ML estimates for known or invented materials:

ML-DFT (r2SCAN) predicts that rhombohedral CdPtBr6 (space group R-3) has an electron polaron binding of 45 meV.

ML-r2SCAN+rVV10 and r2SCAN predicts that Ag2InBSe4 (space group I-4) has an electron polaron binding of 6 meV.

ML-r2SCAN+rVV10 and r2SCAN predicts that orthorhombic RhSeCl (space group Pnma) has an electron polaron binding of 9 meV.

ML-DFT (r2SCAN) gives tetragonal NaBeP (space group P4/nmm) an electron polaron binding of 41 meV.